* Bi in the Mo matrix (T = 550 K): ML-DFT (r2SCAN) grain boundary segregation free energy -1.65 eV
* AcLuO3 (space group Pnma): ML-HSEsol ε_s 30.9
* amorphous Si47B28Zn17Al8 oxide: ML-r2SCAN+rVV10 (remark: a learned potential made the glass) density (d) 2.57 g/cm3
* Ag(111) on Nb2O5(111) (B-type pentoxide structure): ML-r2SCAN+rVV10 with HSE06 band edges n-SBH 0.53 eV
* Sc2NiAl3 (space group P63/mmc), (10-12) surface: ML-DFT (r2SCAN) work function Φ 3.66 eV
* Mg-Cu-Pd-Rh compound Mg2Cu2PdRh (space group No. 187): ML-r2SCAN, quasi-harmonic to first order r²SCAN orientation-averaged coefficient of linear thermal expansion at room temperature 13.8 ppm/K
* Mg3Tl5Zn2As3P2 (space group R-3m): ML-DFT (r2SCAN) E_f -0.30 eV atom⁻¹
* monolayer WSSe (S side down) on Al(100): ML-r2SCAN+rVV10 unrelaxed work of separation W_sep 0.39 J/m^2
* sodium aluminum indium arsenide (Na6Al5In3As10) (space group No. 43): ML-DFT (r2SCAN) clamped-ion dielectric permittivity ε(∞) 8.3
* amorphous Ta2O5–Al2O3–Nb2O5–SiO2 (32.8 mol% Ta2O5, 23.3 mol% Al2O3, 16.4 mol% Nb2O5, 27.6 mol% SiO2): ML-r2SCAN+rVV10 (remark: a learned potential made the glass) density (d) 5.09 g/cm3
* Ca4GeI4 (space group No. 12): ML-r2SCAN+rVV10 hole mass 0.81 m_0
* radium niobium oxide (Ra5Nb4O15) (space group No. 164), native niobium interstitial: ML-r2SCAN with HSE06 band edges (remark: further charges may be stable) (+1/0) level relative to the valence band maximum 3.76 eV